orthorhombic CuC6B2H4SCl in No. 46 | ML-r²SCAN and r²SCAN+rVV10 | ε_s: 5.65
monoclinic MgCrO4 in No. 14 | ML-r2SCAN meta-GGA | ε_s: 6.8
monoclinic Pb4CaSeS4 in No. 12 | ML-r²SCAN+rVV10 | ε_s: 82
monoclinic RbSn in No. 14 | ML-r2SCAN meta-GGA | ε_s: 11.7